Calculated results with some random noise added

Within approximate r²SCAN, the In–vacancy pair moving on the Ti sublattice in rutile titanium(IV) oxide (5- charge state) (remark: The guest and the vacancy have formal charges of one sign, so they may repel, and be kept together only by the definition) is found to have a migration barrier (in all three dimensions) of 1.68 eV.
Diffusion of interstitial Cu in zinc-blende ZnTe (1+ charge state) was studied in approximate HSE06, where its migration barrier (in all three dimensions) equals 0.97 eV.
Within approximate r²SCAN, Be migration by the interstitial mechanism in HfO2 [P21/c] (monoclinic, charge +2) is found to have a migration barrier (along [0 0 1]) of 0.29 eV.
Within approximate HSE06, diffusion of interstitial Au in zinc-blende boron nitride (1- charge state) is found to have a migration barrier (in all three dimensions) of 5.93 eV.